LaCuOSe (lanthanum copper oxyselenide) (P4/nmm) | ML-r2SCAN | predicted band gap Eg: 1.96 eV
Al1 Mn2 Pd2 (I4/mmm) | ML-r2SCAN | K0: 130 GPa
B12 H6 O3 (C2/c) | ML-r²SCAN+rVV10 | hole eff. mass: 3.21 mₑ
film of Td-WTe2 (001) on α-Al (111) | ML-r²SCAN+rVV10 (remark: this method failed a lab check) | ideal work of separation: 0.52 J/m^2
junction between LaAl0.25In0.75O3 and K0.5Ag0.5NbO3 on SrZrO3(001) | an ML model of a dielectric-dependent hybrid + spin-orbit coupling (remark: this method failed a lab check) | VBO (LaAl0.25In0.75O3 relative to K0.5Ag0.5NbO3): -0.34 eV
amorphous Si6As17Te77 | ML-r²SCAN+D3 (remark: a learned potential made the glass) | energy of formation (E_form): 0.11 eV atom⁻¹
Os (0001)/1L WSi2N4 junction | ML-r²SCAN+rVV10 with HSE06 band edges (remark: this method failed a lab check) | electron barrier height: 1.63 eV
amorphous Zr0.71La0.29O1.349N0.337 | ML-r²SCAN+rVV10 (remark: a learned potential made the glass) | E: 117 GPa